Nb2Rh2GaBi (I-42d, no. 122), temperature: 300 K / ML-r2SCAN / lattice thermal conductivity (c): 10.1 W/(m K)
Sr2Ca8P4IrO23 (R3), at 300 K / ML-r2SCAN / lattice thermal conductivity (c): 1.16 W/(m K)